Compound; Space group; System; Method; Result
monoclinic AgNiF4; #14; -; ML-r²SCAN+U; effective hole mass along the crystallographic c axis 4 m_e
ZnMo2O7; P21/c; O vacancy; ML-r²SCAN, against HSE06's band edges; deepest defect level measured from the nearest band edge 1.7 eV
monoclinic Pb2LaTiO6; #12; -; ML-r2SCAN; minimum lattice thermal conductivity κ_min 0.80 W/m-K
tetragonal FeGaSeO6; #102; -; ML-r²SCAN+U; frequency of the highest polar LO mode 789 cm⁻¹
monoclinic Sr2Ir2Ge; #15; -; ML-r2SCAN; average volume per atom 23 Å^3/atom
trigonal Sr3YMn2O9; #164; -; ML-r2SCAN; C13 97 GPa
Fm-3m Pt(111) on Pnma LaInO3(100); -; -; ML-r²SCAN+rVV10; dipole-induced potential shift at the interface 1.3 eV
LaInSb2; P4/mmm; -; ML-r²SCAN+rVV10; interband contribution to ε2 at 2 eV 15